Estimated by a model fitted to DFT

Calculations on CsCl-type YAg(110) on a cubic hafnium dodecaboride (111) substrate with ML-estimated r2SCAN+rVV10 yield a work of interfacial separation of 3.94 J/m².

Calculations on cubic SrMg(110) on an orthorhombic zinc orthostannate (001) [spinel (100)] substrate with ML-estimated r2SCAN+rVV10 (remark: this method failed a lab check: work of separation) yield a work of interfacial separation of 2.54 J/m².

With ML-estimated r2SCAN+rVV10, we obtain for cubic lanthanum monoselenide (100) on a hexagonal magnesium(101̄1) substrate a work of interfacial separation of 0.87 J/m².

Calculations on tetragonal zirconium silicon selenide (001) on a tetragonal Sr₄P₂O(001) substrate with ML-estimated r2SCAN+rVV10 (remark: this method failed a lab check: work of separation) yield a work of interfacial separation of 0.56 J/m².

With ML-estimated r2SCAN+rVV10, we obtain for rhombohedral PdCoO₂(011̄2) on a cubic strontium zirconate (100) substrate (remark: this method failed a lab check: work of separation) a work of interfacial separation of 1.75 J/m².

With ML-estimated r2SCAN+rVV10, we obtain for cubic TiRu(100) on an orthorhombic V₃B₄(001) substrate a work of interfacial separation of 7.13 J/m².

With ML-estimated r2SCAN+rVV10, we obtain for cubic Laves phase LuIr₂(110) on a cubic zinc telluride (110) substrate (remark: this method failed a lab check: work of separation) a work of interfacial separation of 2.01 J/m².

Calculations on cubic YZn(110) on an anti-Ruddlesden-Popper Na₄OI₂(001) substrate with ML-estimated r2SCAN+rVV10 (remark: this method failed a lab check: work of separation) yield a work of interfacial separation of 0.34 J/m².

With ML-estimated r2SCAN+rVV10, we obtain for tetragonal Pt₃Ge(101) on a CsCl-type PrMg(100) substrate a work of interfacial separation of 3.74 J/m².

With ML-estimated r2SCAN+rVV10, we obtain for C11b TaNi₂(110) on a tetragonal praseodymium oxytelluride (103) substrate (remark: this method failed a lab check: work of separation) a work of interfacial separation of 1.82 J/m².

With ML-estimated r2SCAN+rVV10, we obtain for cubic LaPb₃(111) on a bct indium(101) substrate a work of interfacial separation of 1.09 J/m².

Calculations on rhombohedral Bi₄Se₃(0001) on a tetragonal Zr₅Te₄(100) substrate with ML-estimated r2SCAN+rVV10 yield a work of interfacial separation of 0.49 J/m².

Calculations on tetragonal zirconium dihydride (101) on a chalcopyrite magnesium germanium phosphide (100) substrate with ML-estimated r2SCAN+rVV10 (remark: this method failed a lab check: work of separation) yield a work of interfacial separation of 1.9 J/m².

With ML-estimated r2SCAN+rVV10, we obtain for tetragonal barium tungstate (001) on a B3 beryllium telluride (100) substrate a work of interfacial separation of 1.21 J/m².

With ML-estimated r2SCAN+rVV10, we obtain for Fm-3m TiN(100) on P6222 TaGe2(0001) a work of interfacial separation of 1.88 J/m².

With ML-estimated r2SCAN+rVV10, we obtain for F-43m GaAs(111)B on P-1 CaGe2O5(010) a work of interfacial separation of 0.72 J/m².

Calculations on orthorhombic Sr₂PdO₃(001) on a triclinic Bi₄O₇(010) substrate with ML-estimated r2SCAN+rVV10 yield a work of interfacial separation of 0.57 J/m².

Calculations on P63mc ZnS(0001)A on Fm-3m CeO2(111) with ML-estimated r2SCAN+rVV10 yield a work of interfacial separation of 0.76 J/m².

Calculations on I41/a BaWO4(112) on Pnma Sb2S3(101) with ML-estimated r2SCAN+rVV10 yield a work of interfacial separation of 0.43 J/m².

Calculations on cubic lutetium monosulfide (100) on a cubic LaRu₂(110) substrate with ML-estimated r2SCAN+rVV10 yield a work of interfacial separation of 2.62 J/m².

Calculations on L12 NbRh₃(100) on an orthorhombic perovskite yttrium scandate (100) substrate with ML-estimated r2SCAN+rVV10 (remark: this method failed a lab check: work of separation) yield a work of interfacial separation of 2.1 J/m².

Calculations on face-centered cubic silver(100) on a cubic indium oxide (110) substrate with ML-estimated r2SCAN+rVV10 (remark: this method failed a lab check: work of separation) yield a work of interfacial separation of 1.33 J/m².

With ML-estimated r2SCAN+rVV10, we obtain for orthorhombic perovskite SRO(100) on a rutile-type ruthenium dioxide (100) substrate a work of interfacial separation of 2.53 J/m².

With ML-estimated r2SCAN+rVV10, we obtain for cubic calcium(100) on an orthorhombic copper monotelluride (001) substrate a work of interfacial separation of 1.74 J/m².